Estimates, from a fitted model

For each compound: ML-estimated Young's modulus [GPa]; ML-estimated formation enthalpy [eV/atom]; ML-estimated room-temperature thermal conductivity [W/(m K)]; ML-estimated highest Raman-active frequency [cm⁻¹]; ML-estimated shear modulus [gigapascals]
Er0.8Dy0.2: 68 -0.09 9.0 130 27.3
MoV2: 153 -0.10 49.4 320 57
Er0.2668Pr0.4002Yb0.667Lu0.667Si2O7: 182 -3.53 3.65 1100 66
CdBe3Ti4O12 (Im-3, No. 204): 263 -3.01 3.35 890 102
HfTaN2 (Fm-3m, No. 225): 409 -1.53 27.2 550 165
Sc2CoSi2: 203 -0.87 6.4 410 80
Hf2Mg3Ni3Sn5: 127 -0.41 16.0 290 49.6
MgGe2O5: 225 -2.30 7.3 880 83
ZrSe12 (Fm-3m, No. 225): 26.8 -0.32 0.78 300 10.5
Cu2Ga0.08Ge0.92Se3: 55 -0.31 1.57 290 21.8
Y0.8Sm0.2: 54 -0.05 9.3 140 21.6
CuSn2: 81 -0.05 41.3 170 28.1
Cu2Ga0.15Ge0.85Se3: 57 -0.32 1.60 290 22.3
Er0.4669Eu0.2001Yb0.667Lu0.667Si2O7: 184 -3.52 4.07 1100 66
CuN: 74 0.50 14.0 880 28.7
Fe3S0.55C0.45: 175 -0.10 6.1 620 65
CoFeSb: 154 -0.09 18.2 260 59
Fe3.8Sn0.2N0.86 (I4/mcm): 141 -0.05 8.9 580 51
HfCd0.08Ge1.92: 179 -0.55 10.2 240 71
Ca11.2Mn6Ni4.8O7 (Fm-3m, No. 225): 101 -1.51 4.76 420 39.7
Ta0.4V0.6C (Fm-3m, No. 225): 489 -0.62 26.6 720 214
MgCuTe2: 37.1 -0.53 7.7 250 13.7
Ta2.64Ti5.36O0.02: 75 -0.03 12.1 290 28.2
Sb2S5 (antimony pentasulfide): 31.0 -0.21 1.70 430 13.3